Machine-learning estimates, not calculations

ML-predicted r²SCAN+rVV10 predicts that P6/mmm YB2(11-20) on Ibam SiSe2(010) (remark: this method failed a lab check: work of separation) has a work of separation per unit area of 0.95 J/m². ML-predicted r²SCAN+rVV10 gives La(001) on top of Si-ended A15-structured V$_{3}$Si(111) (remark: this method has passed no lab check, and failed one on pairs that react) an interface separation energy of 2.79 J/m². ML-predicted r²SCAN+rVV10 gives a film of cubic La(111) on orthorhombic CaAg(001) a work of separation per unit area of 1.51 J/m². ML-predicted r²SCAN+rVV10 gives a film of trigonal SrZn$_{2}$P$_{2}$(0001) on tetragonal CdAs$_{2}$(100) a work of separation per unit area of 0.65 J/m². ML-predicted r²SCAN+rVV10 gives a film of tetragonal Bi$_{2}$O$_{2}$Se(103) on tetragonal MnF$_{2}$(100) a work of separation per unit area of 0.55 J/m². ML-predicted r²SCAN+rVV10 gives a film of hexagonal MgB$_{2}$(10$\bar{1}$0) on hexagonal Be(10$\bar{1}$1) a work of separation per unit area of 3.6 J/m². ML-predicted r²SCAN+rVV10 predicts that P63/mmc MnAs(10-10) on Pm-3m VRh3(100) has a work of separation per unit area of 3.31 J/m². ML-predicted r²SCAN+rVV10 gives P63/mmc Co(0001) on R-3m Sr3P2O8(0001) (remark: this method failed a lab check: work of separation) a work of separation per unit area of 0.52 J/m². ML-predicted r²SCAN+rVV10 predicts that a film of hexagonal Ti(10$\bar{1}$1) on orthorhombic NiGe(101) has a work of separation per unit area of 4.28 J/m². ML-predicted r²SCAN+rVV10 gives Li(110) on top of orthorhombic perovskite-structured YAlO$_{3}$(001) (remark: this method failed a lab check: a work of adhesion's change between two substrates) an interface separation energy of 1.35 J/m². ML-predicted r²SCAN+rVV10 predicts that K(110) on Ti-ended Ti5Si3(10−11) (Mn5Si3 structure) (remark: this method has passed no lab check, and failed one on pairs that react) has an interface separation energy of 0.91 J/m². ML-predicted r²SCAN+rVV10 predicts that a film of face-centered cubic Al(111) on orthorhombic ZrSi(001) has a work of separation per unit area of 2.41 J/m². ML-predicted r²SCAN+rVV10 gives a film of hexagonal Ru(0001) on cubic LaRu$_{2}$(111) a work of separation per unit area of 3.28 J/m². ML-predicted r²SCAN+rVV10 gives a film of orthorhombic BaCO$_{3}$(001) on tetragonal Ba$_{4}$Sb$_{2}$O(101) a work of separation per unit area of 0.62 J/m². ML-predicted r²SCAN+rVV10 gives a film of orthorhombic MoP$_{2}$(010) on rhombohedral MgCN$_{2}$(01$\bar{1}$2) (remark: this method failed a lab check: work of separation) a work of separation per unit area of 0.64 J/m². ML-predicted r²SCAN+rVV10 predicts that a film of hexagonal YSi$_{2}$(11$\bar{2}$0) on orthorhombic V$_{2}$MoO$_{8}$(010) (remark: this method failed a lab check: work of separation) has a work of separation per unit area of 2.5 J/m².